Estimates, from a fitted model

# ML-estimated Debye temperature [K]; ML-estimated thermal conductivity κ [W/(m K)]
Nb₁.₃₂Ru₀.₆₈: 391 27
TaGeCe₂: 185 3.0
Mo₅PdRh₆: 442 32
Y₀.₀₃₉₈Mg₃Bi₀.₉₅₅₂Sb₀.₉₉₅Te₀.₀₁: 195 1.2
Ti2.07Al2.898Ni1.002Fe0.03 (P63/mmc): 519 10
CrGeSe₃: 233 2.8
SnAsSe: 208 1.5
LaCo4Sb12: 305 3.7
Y₀.₈₃La₀.₁₇: 208 11
Mn0.5Cr0.5Tl2O4: 216 1.5
Sm₄SnSb₂: 207 1.8
Si₀.₁GdGe₀.₉B₄: 570 21
YbGa₅Ni: 293 36
hexagonal Fe₂Ge: 345 9
Y₆Al₈Cr₃C₁₅: 609 12
DyPtAs: 246 8
ZrMo₁.₉Ru₀.₁: 355 40
AlLaPt: 212 9
CoBaI4O12: 236 1.2
Li₀.₈₈Nb₃O₀.₅N₃.₅: 472 14
IrInPd: 228 16
MnYPO₅: 505 2.7
Ca₂MnCo₂As₂O₂: 296 4.0
CsCdAs: 169 1.5
InTlY (P6̄2m): 186 15
Hg₀.₉Cd₀.₁S: 155 0.69
Re6Ni3As3W5: 325 7.8
Co₀.₂Ni₀.₈: 460 120
As₀.₃Ta₀.₇₅Nb₀.₂₅S₂: 313 2.2
MnTeZr: 264 6.8
TaIn₁.₇₂Al₀.₂₈: 254 11
Er₂NiGa₈: 307 31